These calculated values have been blurred a little, so none is exact.

System: Bi in place of Ge or Si at the interface of Si0.5Ge0.5 on Si(110) (1.19×10¹⁴ per cm²) (remark: the alloy is an ordered stand-in); functional: approximate HSE06; energy change on moving the impurity from bulk silicon to the interface: about 0.00 eV.
In the case of a Σ19(331) grain boundary in copper with interstitial oxygen at site 1 and sulfur replacing the host atom at the compressed site, the ΔE_seg per defect from approximate r2SCAN (Ansatz, on a learned potential's structure, mesh ang: 32) is -0.6 eV.
When B_i migration in HfSiO4 (I41/amd, zircon-type, charge state +3) is treated with approximate r2SCAN, the energy barrier for migration along [0 0 1] is about 0.71 eV.
Method: approximate r2SCAN+rVV10 with HSE06 band edges; property: hole Schottky barrier; structure: a cubic PrB6(111)/cubic MgAl2O4(111) Schottky contact (remark: this method failed a lab check: a barrier's change between two metals on one substrate; 4f levels left out); value: 4.89 eV.
Question: For the F–vacancy pair moving on the O sublattice in La2O3 (P-3m1, hexagonal, charge state +3) (remark: The guest and the vacancy have formal charges of one sign, so they may repel, and be kept together only by the definition), what is the maximum saddle-point energy of jumps in which the solute moves in approximate HSE06? Answer: 0.58 eV.
System: Ge on C's site next to interstitial C in C (Fd-3m); functional: approximate HSE06; E_bind ((Ge_C-C_i) (q = 0) from Ge_C (q = 0) + C_i (q = 0), positive means attraction): 1.0 eV.
With approximate HSE06, the E_bind (neutral pair from neutral constituents, positive means attraction) for a nearest-neighbor O_F–V_Ca pair in fluorite CaF2 (remark: the host may rearrange around O_F–v_Ca(-1); O_F–v_Ca can rearrange into a lower defect; the host may rearrange around v_Ca(0)) is about 0.60 eV.
Evaluating the E_mig for 3D diffusion for Sn_i migration in Sc2O3 (Ia-3, bixbyite, charge state +4) with approximate HSE06 gives about 2.6 eV.
